Al3Y on amorphous HfO2 by ML-r²SCAN (remark: a learned potential made the glass) → work of separation with slabs frozen at the interface geometry 2.2 J/m^2
monoclinic Rb3BAs2 (C2/c), Si at the As position (SiAs) by ML-HSE (remark: further charges may be stable) → ε(-/0) − Ev 1.2 eV
triclinic ScInHfS5 (scandium indium hafnium sulfide) (P-1) by ML-r2SCAN+rVV10 → bulk modulus K 40 GPa
Pt3O3N2 (Cmcm) by ML-r²SCAN → shear modulus of elasticity 63 GPa
ZnTe0.3125Se0.6875–Hg0.125Zn0.875S0.25Se0.75 heterointerface grown on In0.75Ga0.25P(001) by ML-HSE06 + SOC (remark: this method failed a lab check) → ΔEc (Hg0.125Zn0.875S0.25Se0.75 relative to ZnSe0.6875Te0.3125) -0.4 eV
Ba2Y2O5 (C2/m), Ho on Y's site, in the growth that favours it most by ML-r2SCAN with HSE06 band edges (remark: further charges may be stable) → defect formation energy E^f for a mid-gap Fermi level 0.1 eV
monoclinic C7H15BrN2O (P2_1) by ML-r2SCAN+rVV10 → enthalpy of formation -0.3 eV per atom
ZrRu on ZnO(0001) by ML-r2SCAN with HSE06 band edges (remark: this method failed a lab check) → Ec − EF at the interface -0.7 eV
trigonal Be2Hg2GeBi4Se12 (P3) by ML-r²SCAN → clamped-ion permittivity ε∞ computed with the r2SCAN functional 10
amorphous La67Si33 oxynitride with 33% N by ML-r²SCAN (remark: a learned potential made the glass) → estimated bandgap with tail states 2.9 eV
rhombohedral AgTaO3 (silver tantalum oxide) (R-3c), Pt at the Ta position (PtTa) by ML-HSE (remark: further charges may be stable) → ε(-/0) − Ev 0.5 eV
ScSn2 contact to InGaAs2(001) by ML-r²SCAN → interfacial energy -0.1 J/m^2
a-Sb–Te (23 at.% Sb and 77 at.% Te) by ML-r2SCAN+D3 (remark: a learned potential made the glass) → formation energy per atom (ΔEf) 0.0 eV per atom
tetragonal Ag2GaAlS4 (silver gallium aluminum sulfide) (I-4) by ML-optB86b-vdW → estimated band gap 1.5 eV
fcc silver(111)/hexagonal gallium nitride (0001)B, fit 2 by ML-r2SCAN+rVV10 with HSE06 band edges (remark: this method failed a lab check) → Ec − EF at the interface 1.4 eV
Cu3CdMnAsO6 (C2) by ML-HSE → high-frequency dielectric constant 4.8
orthorhombic InPa3O8 (indium protactinium oxide) (Pnnm) by ML-r2SCAN+rVV10 → effective hole mass 2.2 m_e
(102)-oriented triclinic CrH16C8O2Br2 surface (P-1), from the bulk band edges by ML-HSE → ionization energy 4.6 eV
monoclinic Ag2HfS3 (silver hafnium sulfide) (C2/m) by ML-r²SCAN → electron effective mass 1.0 m_e
TiNb4Tm5 (P4/mmm) by ML-r²SCAN → bulk modulus K 76 GPa
β-Al1.25In0.25Ga0.5O3–β-Ga0.5Al1.5O3 heterointerface grown on β-Ga2O3(−201) by an ML model of a dielectric-dependent hybrid + SOC (remark: this method failed a lab check) → ΔEc (β-Al1.5Ga0.5O3 relative to β-Al1.25In0.25Ga0.5O3) 0.4 eV
(311)-oriented monoclinic Cs2Te2Bi surface (P2_1) by ML-r2SCAN+rVV10 → surface energy 0.2 J/m^2
In0.5625Al0.4375As0.6875Sb0.3125/GaSb on InAs(001) by ML-HSE06 + SOC (remark: this method failed a lab check) → ΔEv (In0.5625Al0.4375As0.6875Sb0.3125 relative to GaSb) -0.5 eV
orthorhombic Nd2LiHO3 (Immm) by ML-r²SCAN (remark: without LO-TO splitting) → highest optical phonon frequency at Γ 1457 cm-1
LaMg2VN4 (Pmn21) by ML-r²SCAN → high-frequency dielectric constant 6.0
triclinic Ga3BeLu9LiKO20 (P-1) by ML-r²SCAN → high-frequency dielectric constant 3.6
orthorhombic Ca3SnS4 (calcium tin sulfide) (Cmmm), (201) face by ML-r2SCAN+rVV10 → ionization energy 4.3 eV
orthorhombic Y-Mg-Ga-Pt compound Y12MgGa10Pt (Immm) by ML-r²SCAN → estimated band gap 0.0 eV
Lu7InTa8O32 (C2) by ML-r²SCAN → estimated band gap 4.5 eV
cubic K2HfCl6 (potassium hafnium chloride) (Fm-3m) by ML-HSE → high-frequency dielectric constant 2.8
monoclinic CuRu2O5 (copper ruthenium oxide) (Cc) by ML-r2SCAN+U → shear modulus of elasticity 72 GPa
triclinic NdPr3N2Cl6 (P-1), temp. 300 K by ML-r²SCAN → isotope-pure lattice thermal conductivity (LTC) 1.0 W m-1 K-1